Machine-learning estimates, not calculations

Fd-3m LaRh2(110) on F-43m ScNiBi(110) was studied in ML-estimated r2SCAN+rVV10 (remark: this method failed a lab check: work of separation), where its interfacial work of separation equals 2.47 J/m2.
Within ML-estimated r2SCAN+rVV10, the KAgO(110)/hexagonal CdS(10-10) interface is found to have an interfacial work of separation of 0.45 J/m2.
P63/mmc Ti3SiC2(10-12) on I-42m Ag2BaGeS4(110) was studied in ML-estimated r2SCAN+rVV10 (remark: this method failed a lab check: work of separation), where its interfacial work of separation equals 1.58 J/m2.
the Bi(0001)/TiGe2(010) interface was studied in ML-estimated r2SCAN+rVV10, where its interfacial work of separation equals 0.74 J/m2.
Within ML-estimated r2SCAN+rVV10, the MgB2(10-11)/SrCuAs(10-12) interface (remark: this method failed a lab check: work of separation) is found to have an interfacial work of separation of 1.47 J/m2.
Within ML-estimated r2SCAN+rVV10, the PtTe2(0001)/Ru2Si(001) interface is found to have an interfacial work of separation of 1.58 J/m2.
Within ML-estimated r2SCAN+rVV10, the Ta5B6(010)/PbTe(100) interface (remark: this method failed a lab check: work of separation) is found to have an interfacial work of separation of 1.42 J/m2.
Within ML-estimated r2SCAN+rVV10, an Al(001)/HfGeO4(112) stack (remark: this method failed a lab check: a work of adhesion's change between two substrates) is found to have an interfacial work of separation of 1.95 J/m2.
the V3B4(001)/YCuO2(11-22) interface was studied in ML-estimated r2SCAN+rVV10 (remark: this method failed a lab check: work of separation), where its interfacial work of separation equals 2.26 J/m2.
P42/mnm Bi2MgO6(110) on Pbam Pb3O4(100) was studied in ML-estimated r2SCAN+rVV10, where its interfacial work of separation equals 0.95 J/m2.
the CoSi2(111)/RbO(011) interface was studied in ML-estimated r2SCAN+rVV10 (remark: this method failed a lab check: work of separation), where its interfacial work of separation equals 0.7 J/m2.
Within ML-estimated r2SCAN+rVV10, the ZnF2(101)/BaSb2O6(11-20) interface is found to have an interfacial work of separation of 0.97 J/m2.
Within ML-estimated r2SCAN+rVV10, the Bi2Ir2O7(111)/NdGa2(0001) interface is found to have an interfacial work of separation of 4.41 J/m2.
a K(110)/NbSi2(11−21) stack was studied in ML-estimated r2SCAN+rVV10 (remark: this method has passed no lab check, and failed one on pairs that react), where its interfacial work of separation equals 1.01 J/m2.
Fm-3m Rh2P(111) on I4/mmm Gd2BiO2(101) was studied in ML-estimated r2SCAN+rVV10, where its interfacial work of separation equals 1.61 J/m2.
the Mg(0001)/KF(100) interface was studied in ML-estimated r2SCAN+rVV10 (remark: this method failed a lab check: work of separation), where its interfacial work of separation equals 0.28 J/m2.
Within ML-estimated r2SCAN+rVV10, the LaCuO3(11-20)/CaTiO3(010) interface (remark: this method failed a lab check: work of separation) is found to have an interfacial work of separation of 1.27 J/m2.
Within ML-estimated r2SCAN+rVV10, the Nb2AlC(0001)/CaAl4O7(100) interface (remark: this method failed a lab check: work of separation) is found to have an interfacial work of separation of 2.26 J/m2.
Within ML-estimated r2SCAN+rVV10, I4/mcm Ta2Ni(110) on Cmc21 Mg2PN3(100) (remark: this method failed a lab check: work of separation) is found to have an interfacial work of separation of 2.22 J/m2.
Within ML-estimated r2SCAN+rVV10, the cubic HfO2(110)/ScAlN2(110) [wurtzite (10-10)] interface is found to have an interfacial work of separation of 2.43 J/m2.
Within ML-estimated r2SCAN+rVV10, P-3m1 TiTe2(0001) on Pm-3m TbMg(100) is found to have an interfacial work of separation of 2.06 J/m2.
the FePt(001)/AlB2(10-11) interface was studied in ML-estimated r2SCAN+rVV10, where its interfacial work of separation equals 5 J/m2.
Within ML-estimated r2SCAN+rVV10, Imm2 Cu2GeTe3(010) on Fd-3m Gd2Ti2O7(110) (remark: this method failed a lab check: work of separation) is found to have an interfacial work of separation of 0.43 J/m2.
the RbAlF4(100)/Ba3P4(010) interface was studied in ML-estimated r2SCAN+rVV10, where its interfacial work of separation equals 0.46 J/m2.
the Hf5Al3N(0001)/PtIn2(111) interface was studied in ML-estimated r2SCAN+rVV10, where its interfacial work of separation equals 3.16 J/m2.
Within ML-estimated r2SCAN+rVV10, the V2O5(001)/Bi2S3(100) interface is found to have an interfacial work of separation of 0.25 J/m2.
the YH2(110)/Bi2Se3(0001) interface was studied in ML-estimated r2SCAN+rVV10 (remark: this method failed a lab check: work of separation), where its interfacial work of separation equals 1.12 J/m2.
the V3B4(001)/Y2BiO2(101) interface was studied in ML-estimated r2SCAN+rVV10, where its interfacial work of separation equals 2.11 J/m2.
the δ-NbN(100)/ScPtSb(100) interface was studied in ML-estimated r2SCAN+rVV10 (remark: this method failed a lab check: work of separation), where its interfacial work of separation equals 1.64 J/m2.
Within ML-estimated r2SCAN+rVV10, the Nb3Se4(10-10)/Ge4As2Te7(0001) interface (remark: this method failed a lab check: work of separation) is found to have an interfacial work of separation of 0.87 J/m2.
Fm-3m Ni(100) on Fm-3m NaCl(100) was studied in ML-estimated r2SCAN+rVV10 (remark: this method failed a lab check: work of separation), where its interfacial work of separation equals 0.51 J/m2.
Within ML-estimated r2SCAN+rVV10, the VRh3(100)/KSmS2(10-14) interface (remark: this method failed a lab check: work of separation) is found to have an interfacial work of separation of 1.81 J/m2.